Task: estimate the ML-HSE06 hybrid DFT result for LiInSb2O7 (P2_1).
Answer: ε_inf 3.73